These calculated values have been blurred a little, so none is exact.

In the case of B on Ga's site next to interstitial Ga in wurtzite GaN (P63mc), the pairing energy (energy cost of separating the pair) for neutral pair from neutral constituents from approximate HSE06 is 3.9 eV.
Estimated (1+/0) thermodynamic transition level above the valence band edge for the F–Zn complex (F_O–Zn_Al) in α-Al2O3 (R-3c) (approximate r²SCAN): 0.40 eV.
For diffusion of the Nb_Ni-V_Ni complex in orthorhombic NiSi (Pnma), the E_mig along [0 1 0] at the approximate r²SCAN level of theory is about 1.37 eV.
Approximate HSE06 + spin-orbit coupling | a GaP1−xSbx (x = 0.75)/ZnSe1−xTex (x = 0.375) heterostructure grown on InP(110) | valence band offset (GaP0.25Sb0.75 relative to ZnSe0.625Te0.375) | about 0.88 eV
Note on S_i migration in ordered ferroelectric HfZrO4 (Pc, -2 charge state) (remark: In r2SCAN a form with the displaced host atom further from the guest, or the host further rearranged, lies up to 0.2 eV below the lowest compact form): upper bound on the 3D migration barrier with approximate r²SCAN is 2.8 eV.
Using approximate r²SCAN, we find that the ΔE_seg (GaAs bulk → interface) for Mn in place of Al or Ga at the interface of Al0.25Ga0.75As on GaAs(001) (1.56×10¹⁴ per cm²) is 0.06 eV.
In approximate r²SCAN, the (0/1−) thermodynamic transition level above the valence band edge associated with Al on Hf's site next to Ti on Hf's site in HfZrO4 (Pc, an ordered alloy) (remark: Al_Hf–Ti_Hf can rearrange into a lower defect) is 0.3 eV.
